Crystal	Method	Remark	Work of separation [J/m²]
2L-MgGeSe₃	ML-r2SCAN+rVV10	this method failed a lab check	0.242
2L-Fe₃Te₄	ML-r2SCAN+rVV10	this method failed a lab check	0.386
2L-CrPS₃	ML-r2SCAN+rVV10	this method failed a lab check	0.270
bilayer NbS₂I₂ (space group 12)	ML-r2SCAN+rVV10	this method failed a lab check	0.225
2L-GaNH₃F₃	ML-r2SCAN+rVV10	this method failed a lab check	0.538
bilayer GaSnTe	ML-r2SCAN+rVV10	this method failed a lab check	0.243
2L-InSiS₃	ML-r2SCAN+rVV10	this method failed a lab check	0.242
2L-InTeI	ML-r2SCAN+rVV10	this method failed a lab check	0.197
WS₂ homobilayer with 3R stacking	ML-r2SCAN+rVV10	this method failed a lab check	0.344
2L-NbIrTe₄	ML-r2SCAN+rVV10	this method failed a lab check	0.364
2L-Cu₃S₂O₆I₂	ML-r2SCAN+rVV10	this method failed a lab check	0.249
2L-PdS₂	ML-r2SCAN+rVV10	this method failed a lab check	0.400
bilayer WCu2S4	ML-r2SCAN+rVV10	this method failed a lab check	0.277
2L-NiIrTe₄	ML-r2SCAN+rVV10	this method failed a lab check	0.748
2L-HfNbS₄	ML-r2SCAN+rVV10	this method failed a lab check	0.325
2L-TaCrSe₅	ML-r2SCAN+rVV10	this method failed a lab check	0.389